Hf2Pd/GaSb(001) contact; ML-r²SCAN with HSE06 band edges (remark: this method failed a lab check); electron Schottky barrier: 0.32 eV
70.1SiO2·26Al2O3·3.9Ta2O5 glass; ML-HSE (remark: a learned potential made the glass); estimated E_gap (incl. tail states): 5.48 eV